Output of a DFT surrogate for materials that may not exist (not first-principles results)

[ML-r²SCAN] CdNbF7 in P21/m: refractive index = 1.59
[ML-r²SCAN+U and HSE06] ZnRbMoI₆ in P3̄1c: refractive index = 2.0
[ML-r²SCAN+U and HSE06] Hf₂In₄O₉ in P3̄c1: refractive index = 2.1
[ML-HSE06] InSn₂I₅ in I4/mcm: refractive index = 2.7
[ML-r²SCAN] KBaScSiO5 in P63/mmc: refractive index = 1.8
[ML-r²SCAN and r²SCAN+rVV10] Cs₄CaPr₂BiSe₂F₁₁ in P4/nmm: refractive index = 1.8
[ML-r²SCAN] CdZn3Te4 in Pmn21: refractive index = 2.8
[ML-HSE06] RuNaF6 in P-1: refractive index = 1.52
[ML-r²SCAN and r²SCAN+rVV10] Al₆HgGeSb₇As in P2₁: refractive index = 3.4
[ML-HSE06] Fe₂Mo₄IrSe₂O₂₈ in C2/m: refractive index = 2.0
[ML-r²SCAN, of the electrons alone, at long wavelengths] HfTiO₄ (hafnium titanate) in P2₁2₁2₁: refractive index = 2.4
[ML-r²SCAN+U and HSE06] Co₅KS₈ in P2₁3: refractive index = 3.4
[ML-HSE06, of the electrons alone, at long wavelengths] SrLaTiTaO₄N₂ in Pc: refractive index = 2.5
[ML-HSE06] Ti₁₀VGaO₂₄ in C2: refractive index = 2.3
[ML-r²SCAN] Cu₂As₂O₇ (copper pyroarsenate) in P2₁/c: refractive index = 2.0
[ML-r²SCAN and HSE06] AcIrF7 in P21: refractive index = 1.53